Surrogate-model predictions for known or invented materials (not simulated directly):

When MgZn$_{2}$Te$_{3}$ [No. 44] is calculated with ML-r²SCAN, the electronic contribution to the dielectric constant from r2SCAN is 6.66.
When cubic double perovskite BiKRb2F6 is calculated with ML-r²SCAN, the estimated energy band gap is 5.26 eV.
We ran ML-r2SCANh on Na$_{2}$Cd$_{3}$S$_{4}$ [No. 72] (remark: without LO-TO splitting) and found that its highest optical phonon frequency at Γ is 323 cm⁻¹.
When glassy Si$_{0.32}$B$_{0.26}$C$_{0.42}$ (mass density 2.308 g cm⁻³) is calculated with ML-r2SCAN+rVV10 (remark: a learned potential made the glass), the formation energy relative to the pure elements is 0.31 eV atom⁻¹.
When glassy Hf$_{0.61}$Zr$_{0.25}$La$_{0.14}$O$_{x}$N$_{y}$ (N/(N+O) = 0.41) is calculated with ML-r2SCAN+rVV10 (remark: a learned potential made the glass), the Young modulus is 140 GPa.
We ran ML-HSE on an AlHfSbO$_{6}$(100) slab [No. 102] (from the bulk band edges) and found that its valence band maximum below the vacuum level is 9.19 eV.
When Nb$_{2}$SiTe$_{4}$ (2L) is calculated with ML-r2SCAN+rVV10 (remark: this method failed a lab check), the energy per unit area required to separate the layers is 0.327 J/m^2.
When Sr$_{4}$MoSb$_{3}$O$_{12}$ [No. 225] is calculated with ML-r2SCAN+U, the E$_{f}$ is -2.33 eV atom⁻¹.
We ran ML-r²SCAN on the V$_{\mathrm{Zr}}^{0}$ defect in Ca$_{2}$ZrO$_{4}$ [No. 74] (Zr-rich) and found that its ΔE$_{f}$ is 15.82 eV.
We ran ML-r2SCAN with HSE06 band edges on interstitial F in NiAu2F8 [P21/c] (remark: further charges may be stable) and found that its charge-state transition level (1+/0) referenced to the VBM is 1.04 eV.
When single-layer WSi$_{2}$N$_{4}$ supported on Ti$_{2}$CCl$_{2}$ is calculated with ML-r2SCAN+rVV10 with HSE06 band edges (remark: this method failed a lab check), the electron injection barrier is 2.00 eV.
When amorphous Nb$_{0.8}$Ge$_{0.2}$O$_{2.06}$Sn$_{0.23}$ on GaN is calculated with ML-r2SCAN with hybrid band edges (remark: a learned potential made the glass; this method failed a lab check), the conduction-band offset ΔE$_{c}$ (Nb$_{0.8}$Ge$_{0.2}$O$_{2.06}$Sn$_{0.23}$ relative to GaN) is 0.69 eV.
When C7H9ClN4O [P-1] (at 300 K) is calculated with ML-r²SCAN, the phonon thermal conductivity of the isotopically pure crystal is 1.54 W/(m·K).
We ran ML-r2SCAN+rVV10 on amorphous Ti51Al31Hf11Si7 oxide (remark: a learned potential made the glass) and found that its volumetric mass density is 4.32 g/cm3.
When Li$_{3}$La$_{4}$Al$_{3}$Ag$_{14}$ [No. 162] is calculated with ML-r²SCAN, the incompressibility is 69 GPa.
When a ScPdSb(110)/MoSe$_{2}$(0001) stack, lattice match 2 is calculated with ML-r2SCAN+rVV10 with HSE06 band edges, the hole barrier from ScPdSb into MoSe$_{2}$ is 1.09 eV.
We ran ML-HSE on NiZrSbO$_{6}$ [No. 102] and found that its estimated energy band gap is 1.75 eV.
We ran ML-RPBE on the (111) surface of Ti2Pt9Cu [P4/mmm] and found that its ΔE_CO* (RPBE) is -1.51 eV.
When the H$_{\mathrm{i}}$ defect in Ti(SO$_{3}$)$_{2}$ [No. 14] is calculated with ML-HSE (remark: further charges may be stable), the charge-state transition level (0/1-) referenced to the VBM is 3.46 eV.
When trigonal Ni2NdP2 [P-3m1, #164] is calculated with ML-r²SCAN (remark: 4f levels left out), the estimated energy band gap is 0.00 eV.
When amorphous Si69Fe21Mg10 oxynitride with 50% N is calculated with ML-r2SCAN+rVV10 (remark: a learned potential made the glass), the Young modulus is 148 GPa.
When RbGa$_{2}$Ti$_{2}$F$_{15}$ [No. 5] is calculated with ML-HSE, the estimated energy band gap is 6.56 eV.
When Ag and Ti on each other's sites in Ag4TiS4 [I-42m] (charge: 0) is calculated with ML-r²SCAN, the energy required to interchange two atoms on nearby lattice sites is 2.22 eV.
When Pd and Ba on each other's sites in ScPdBa [Cmcm] (charge: 0) is calculated with ML-r²SCAN, the energy required to interchange two atoms on nearby lattice sites is 2.66 eV.